Properties predicted by machine learning

| compound | space group | method | solar absorptivity of the opaque material [%] |
|---|---|---|---|
| SrCa17Sb2Ru4 | C2/m, #12 | ML-DFT-r2SCAN | 48.7 |